Approximate values: calculated results with some random noise added.

Checked the approximate PBE0 trap level E$_t$ − E$_v$ (4−/2−) for $\mathrm{Va_{Hf}}$ in o-HfO$_2$ (Pca2$_1$) (remark: v_Hf(-4) may not be converged; v_Hf can rearrange into a lower defect) and got about 2.74 eV.
With the approximate r²SCAN functional, the trap level E$_t$ − E$_v$ (−/0) for the $\mathrm{Hf_{Y}}$-$\mathrm{N_{O}}$ complex in cubic Y$_2$O$_3$ (Ia$\bar{3}$) works out to about 4.65 eV.
Using approximate r²SCAN, we find that the trap level E$_t$ − E$_v$ (2+/3+) for interstitial Cu in monoclinic HfO2 (P21/c) is 0.24 eV.
The value we adopt for the approximate r²SCAN trap level E$_t$ − E$_v$ (+/2+) of F on C's site next to a vacancy of Si in 4H-SiC (P63mc) is 0.07 eV.
If you need the trap level E$_t$ − E$_v$ (0/+) for the $\mathrm{As_{Ga}}$-$\mathrm{B_{Ga}}$ complex in ZB GaAs, approximate r²SCAN gives about 0.6 eV.
With approximate HSE06, the trap level E$_t$ − E$_v$ (0/+) for $\mathrm{Si_{B}}$ in h-BN (P6$_3$/mmc) is about 3.30 eV.
Method: approximate HSE06; property: trap level E$_t$ − E$_v$ (−/0); structure: the $\mathrm{O_{S}}$-$\mathrm{Re_{Mo}}$ complex in 2H-MoS$_2$ (remark: at or just beyond a band edge in HSE06); value: 1.55 eV.
The trap level E$_t$ − E$_v$ (2−/0) obtained with approximate HSE06 for the $\mathrm{Al_{Ti}}$-$\mathrm{Sc_{Ti}}$ complex in tetragonal TiSrO$_3$ (I4/mcm) (remark: sensitive to the host's soft mode; the perfect host can distort, which the reference lacks; the host may rearrange around Al_Ti–Sc_Ti(0)) is about 0.3 eV.
Approximate r²SCAN puts the trap level E$_t$ − E$_v$ (2−/−) for the $\mathrm{Al_{Si}}$-$\mathrm{Va_{N}}$ complex in sinoite (Si$_2$N$_2$O) (remark: Al_Si–v_N can rearrange into a lower defect) at 3.99 eV.
[approximate HSE06] The trap level E$_t$ − E$_v$ (−/0) for $\mathrm{Mg_{Sn}}$ in tetragonal rutile SnO$_2$ is about 0.23 eV.
This section concerns the $\mathrm{Hf_{In}}$-$\mathrm{Zn_{In}}$ complex in bixbyite In$_2$O$_3$ (Ia$\bar{3}$), whose trap level E$_t$ − E$_v$ (0/+) in approximate r²SCAN is about 0.1 eV.
The approximate PBE0 value of the trap level E$_t$ − E$_v$ (+/2+) for the $\mathrm{C_{O}}$-$\mathrm{Ca_{Zr}}$ complex in baddeleyite (ZrO$_2$) (remark: the host may rearrange around C_O–Ca_Zr(+2); the host may rearrange around C_O–Ca_Zr(+1)) is 3.80 eV.
The entry for the $\mathrm{F_{O}}$-$\mathrm{Li_{Zn}}$ complex in monoclinic ZnGaInO$_4$ (P2/m, ordered alloy) records the approximate PBE0 trap level E$_t$ − E$_v$ (0/+) as 1.3 eV.
If approximate HSE06 is used for C on O's site next to N on O's site in α-Al2O3 (R-3c), the resulting trap level E$_t$ − E$_v$ (+/2+) is 2.89 eV.
The approximate HSE06 data give the trap level E$_t$ − E$_v$ (2−/0) for the $\mathrm{P_{Si}}$-$\mathrm{Y_{Zr}}$ complex in zircon (ZrSiO$_4$) as 5.75 eV.
In the case of the $\mathrm{C_{N}}$-$\mathrm{C_{N}}$ complex in c-BN, the trap level E$_t$ − E$_v$ (0/+) from approximate PBE0 is about 0.3 eV.
